- C14H14IN3O3S (space group P-1), (010) surface: ML-r2SCAN+rVV10 surface energy 0.11 J/m^2
- ZrSn3 (space group Pmmn), (012) slab: ML-DFT-PBEsol work function φ 4.28 eV